Machine-learning estimates, not calculations

ML-estimated r2SCAN+rVV10 run on Sc(0001) on O-ended PdCoO2(0001) (delafossite structure) (remark: this method has passed no lab check, and failed one on pairs that react) finished: interface separation energy = 6.62 J/m²
ML-estimated r2SCAN+rVV10 run on MoSi2-type TaNi2(001)/cubic Ir(111) finished: work of separation per unit area = 4.83 J/m²
ML-estimated r2SCAN+rVV10 run on P63/mcm Nb5N6(10-10) on P-62m TaN(10-10) finished: work of separation per unit area = 3.81 J/m²
ML-estimated r2SCAN+rVV10 run on cubic LaSe(100)/cubic PbS(111) (remark: this method failed a lab check: work of separation) finished: work of separation per unit area = 0.68 J/m²
ML-estimated r2SCAN+rVV10 run on L10 NbIr(101)/C15 ScNi2(111) finished: work of separation per unit area = 4.61 J/m²
ML-estimated r2SCAN+rVV10 run on CaCu5-type YCo5(10-10)/α-MoB(001) finished: work of separation per unit area = 4.52 J/m²
ML-estimated r2SCAN+rVV10 run on chalcopyrite AgGaTe2(101)/cubic CdTe(100) finished: work of separation per unit area = 0.38 J/m²
ML-estimated r2SCAN+rVV10 run on P6422 TaSi2(10-10) on I4/mcm Ta2Ni(101) finished: work of separation per unit area = 4.97 J/m²
ML-estimated r2SCAN+rVV10 run on Pm-3m Ni3Ge(100) on P-3m1 HfTe2(0001) finished: work of separation per unit area = 1.71 J/m²
ML-estimated r2SCAN+rVV10 run on C15 YRh2(100)/A15 Nb3Te(111) finished: work of separation per unit area = 3.92 J/m²
ML-estimated r2SCAN+rVV10 run on hexagonal WN(10-12)/rhombohedral Bi4Se3(0001) finished: work of separation per unit area = 2.31 J/m²
ML-estimated r2SCAN+rVV10 run on cubic Cu3Au(110)/orthorhombic Ba2ZnBi2(010) (remark: this method failed a lab check: work of separation) finished: work of separation per unit area = 1.37 J/m²
ML-estimated r2SCAN+rVV10 run on fcc Co(100)/hexagonal Hf(0001) finished: work of separation per unit area = 4.78 J/m²
ML-estimated r2SCAN+rVV10 run on Cmcm TiSi2(010) on Fm-3m Al(100) finished: work of separation per unit area = 2.7 J/m²
ML-estimated r2SCAN+rVV10 run on hexagonal NdGa2(0001)/orthorhombic Rb2PtS2(011) (remark: this method failed a lab check: work of separation) finished: work of separation per unit area = 1.01 J/m²
ML-estimated r2SCAN+rVV10 run on hexagonal Tc(0001)/chalcopyrite CaGeN2(110) (remark: this method failed a lab check: work of separation) finished: work of separation per unit area = 2.28 J/m²
ML-estimated r2SCAN+rVV10 run on Fm-3m Al(110) on R-3m RbLaO2(10-14) (remark: this method failed a lab check: work of separation) finished: work of separation per unit area = 1.04 J/m²
ML-estimated r2SCAN+rVV10 run on PbFCl-type LaSF(001)/rhombohedral InSe(0001) finished: work of separation per unit area = 0.23 J/m²
ML-estimated r2SCAN+rVV10 run on Al(111)–SrVO3(110) interface (remark: this method has passed no lab check, and failed one on pairs that react) finished: interface separation energy = 1.27 J/m²
ML-estimated r2SCAN+rVV10 run on Pmmn Cu3Al(001) on I41/amd Mo2N(100) finished: work of separation per unit area = 2.96 J/m²
ML-estimated r2SCAN+rVV10 run on Im-3m Mo(100) on Pm-3m ScPt3(100) finished: work of separation per unit area = 4.75 J/m²
ML-estimated r2SCAN+rVV10 run on cubic LaSn3(111)/loellingite FeAs2(001) (remark: this method failed a lab check: work of separation) finished: work of separation per unit area = 1.77 J/m²
ML-estimated r2SCAN+rVV10 run on P4/mmm NbRu(101) on Pnma BaCu2Se2(001) (remark: this method failed a lab check: work of separation) finished: work of separation per unit area = 2.68 J/m²
ML-estimated r2SCAN+rVV10 run on P6322 Ni3N(10-11) on Pm-3m Ni3Si(110) finished: work of separation per unit area = 4.46 J/m²